Neither calculated nor measured, every value below is a machine-learned model's estimate of what the named method would find. Some random noise has been added.

At the ML-HSE06 level, the defect-defect binding energy for SiGe (F-43m) containing the V_Ge defect and Sr substituting for Ge as nearest neighbours (remark: all defects neutral) is 3.1 eV.
The ML-HSE06 number for the defect binding energy (pair and separate parts all uncharged, positive means bound) of the Ag-on-Ge substitution as a nearest neighbour of substitutional Ru on the Si site in SiGe (F-43m) is 0.2 eV.
Entry for one C atom in place of a host Ge atom at the boundary between Ge(111) and a film of CoSi2 (remark: an idealized interface): ML-r2SCAN bulk-to-interface transfer energy (dopant energy at the best interface site minus that in the semiconductor) = 1.1 eV.
Applied to a defect pair in silicon with a monovacancy next to the Ta_Si substitutional defect, ML-HSE06 gives the neutral-state binding energy as 3.1 eV.
What does ML-r2SCAN+rVV10 give for the relaxed work of adhesion of the TiN(001)/B-type pentoxide-type Nb2O5(111) interface after the addition of 5.0 atoms of S per square nanometre (remark: this method failed a lab check: a work of adhesion's change between two substrates)? 0.55 J/m².
Next is the Cl interstitial attached to a vacancy decorated with one C on adjacent substitutional sites in Si (Fd-3m) (remark: all defects neutral), where ML-HSE06 puts the interstitial-to-cluster binding energy at 4.3 eV.
This section concerns Au2Ga (relaxed from COD 1510410) on Si(001) with Sb on a host lattice site at the interface (remark: an idealized interface), whose segregation energy per atom (most stable interface position minus a position inside the semiconductor) in ML-r2SCAN is -1.30 eV.
The ML-HSE06 prediction for the association energy (energy released on pairing, with all species neutral) of a pair of adjacent defects in zinc-blende CdTe comprising the Re_Cd substitutional defect and interstitial Cl is 2.20 eV.
The ML-r2SCAN+rVV10 work of adhesion (energy per area to part the interface into relaxed surfaces, leaving the impurity where the energy is lower) for the Nb(110)/tugarinovite-type MoO2(010) stack with S impurities at 2.5e14 cm⁻² between the layers (remark: this method has passed no lab check, and failed one on pairs that react) is 2.3 J/m2.
Result for a defect pair in SiGe with interstitial vanadium next to a single Zr interstitial, ML-HSE06 level, complex binding energy (sum of the two neutral formation energies minus that of the neutral pair): about 0.9 eV.
For the relaxed film-substrate work of separation of In(101) in contact with Ta-ended aluminium diboride-type TaB2(0001) across an interface containing H at 12.1 atoms per nm² (remark: not checked against measurements), ML-r2SCAN yields 0.8 J/m2.
ML-r2SCAN | N occupying one Si site placed at the CaSi-on-SiGe(001) interface (remark: an idealized interface) | segregation energy (energy change on moving the dopant from inside the semiconductor to its most stable interface site) | -1.40 eV
In the ML-HSE06 description of LaAlO3 (R-3c) containing an extra Cu atom between lattice sites and Cd substituting for Al as nearest neighbours, the neutral complex binding energy is 4.4 eV.
The ML-r2SCAN+rVV10 data give the work of separation (relaxed, with the impurity staying on whichever surface gives the lower energy) for Pb(111) deposited over 6.7 atoms of N per square nanometre on rock salt-type MgO(110) (remark: this method failed a lab check: a work of adhesion's change between two substrates) as 0.4 J/m².
As for baryte-type BaSO4(100) covered first with a sheet density of 1.4e15 H atoms per cm² and then with Ru(0001) (remark: this method failed a lab check: a work of adhesion's change between two substrates), the work of separation (relaxed separated slabs minus the joined interface, per unit area, with the impurity on its preferred side) with ML-r2SCAN+rVV10 comes out at about 0.4 J/m2.
For B-ended aluminium diboride-type ScB2(11-21) covered first with an amount of S equivalent to 3/4 ML and then with Mg(0001) (remark: this method has passed no lab check, and failed one on pairs that react), ML-r2SCAN+rVV10 gives the work of separation as 1.63 J/m2.
For interstitial Al trapped by a complex of one vacancy and three Al on adjoining lattice sites in silicon (remark: all defects neutral), the interstitial-to-cluster binding energy expected from ML-HSE06 is 3.1 eV.
